Crystal & Space group & Case & Method & Remark & Result \\
\hline
Ga$_4$Zr$_3$N$_6$O$_{27}$ & Pna2$_1$ & - & ML-r2SCAN+rVV10 & - & electron effective mass 12.4 mₑ \\
Cu(111) on TiC(001) (rock salt structure) & - & - & ML-r2SCAN+rVV10 & this method failed a lab check & work of separation W$_{sep}$ 2.54 J m-2 \\
Ga$_2$Ni$_3$Mg & P6/mmm & - & ML-r2SCAN & - & unscreened plasma frequency 4.98 eV \\
Lu contact to CdS(0001) & - & - & ML-r2SCAN & - & interfacial energy per unit area (γ$_{int}$) -4.17 J m-2 \\
CoBaPoO$_6$ & C2 & (001) facet, from the bulk band edges & ML-r2SCAN+U & - & ionization potential 3.95 eV \\
CrZn$_2$CuO$_6$ & C2/m & - & ML-r2SCAN & - & hole eff. mass 3.3 mₑ \\
Bi in Ag at 550 K & - & - & ML-r2SCAN & - & grain boundary segregation free energy -0.33 eV \\
Pt$_4$SrB$_4$ & I4/m & pair of Sr_Pt and Pt_Sr antisite defects, charge: 0 & ML-r2SCAN & - & energy cost of swapping two nearby atoms 5.20 eV \\
Au$_2$Th & P6/mmm & - & ML-LDA & - & E$_{form}$ -0.72 eV/atom \\
a-Sc$_{0.6}$Sr$_{0.4}$O$_{0.79}$As$_{0.34}$/GaN & - & - & ML-r2SCAN with hybrid band edges & a learned potential made the glass; this method failed a lab check & electron injection barrier 1.25 eV \\
TiPoO$_4$ & P2$_1$ & - & ML-r2SCAN & - & hole eff. mass 2.21 mₑ \\
a-Si$_{0.9}$Zn$_{0.1}$O$_{1.9}$/Si$_3$Ge & - & - & ML-r2SCAN with hybrid band edges & a learned potential made the glass; this method failed a lab check & electron injection barrier 2.89 eV \\
Pd$_{15}$NiCo$_6$Ti & P4/nmm & - & ML-r2SCAN & - & unscreened plasma frequency 4.42 eV \\
Au(111) deposited on BaO(001) & - & - & ML-r2SCAN+rVV10 with HSE06 band edges & - & electron barrier height 2.56 eV \\
KRu$_2$P$_4$O$_{14}$ & P2/c & - & ML-r2SCAN & - & E$_{form}$ -2.02 eV/atom \\
Nd$_5$B$_4$C$_4$S$_5$ & Cmce & - & ML-r2SCAN+rVV10 & - & bulk modulus B$_0$ 116 GPa \\
Bi$_6$Hg$_2$Te$_5$S$_6$ & Pmn2$_1$ & - & ML-r2SCAN & - & electronic dielectric permittivity ε$_{el}$ (r2SCAN meta-GGA) 15.9 \\
a-Si$_{42}$As$_3$Se$_{55}$ & - & - & ML-r2SCAN+rVV10 & a learned potential made the glass & Young's modulus 21.8 GPa \\
AuPdRhY & P-1 & - & ML-r2SCAN & - & ρ(300 K) 17.0 micro-ohm cm \\
NpCa$_3$O$_6$ & R-3 & (01-12) facet, from the bulk band edges & ML-r2SCAN+rVV10 & - & ionization potential 4.50 eV \\
ZrSiS contact to single-layer antimonene & - & - & ML-r2SCAN+rVV10 & - & energy per unit area to separate the interface into unrelaxed slabs 0.29 J m-2 \\
Rh$_3$Pd$_4$Os$_3$Ga$_2$ & Fddd & - & ML-HSE06 & - & estimated E$_g$ 0.00 eV \\
PbCuGd & P6$_3$mc & - & ML-r2SCAN & - & E$_{form}$ -0.49 eV/atom \\
β-Al$_{0.5}$In$_{0.25}$Ga$_{1.25}$O$_3$/β-AlLuO$_3$ interface, (−201) orientation, at the in-plane lattice constant of β-Al$_{0.75}$Ga$_{1.25}$O$_3$ & - & - & an ML model of a dielectric-dependent hybrid + SOC & this method failed a lab check & valence band discontinuity ΔE$_v$ (positive if higher in β-Al$_{0.5}$In$_{0.25}$Ga$_{1.25}$O$_3$) 0.00 eV \\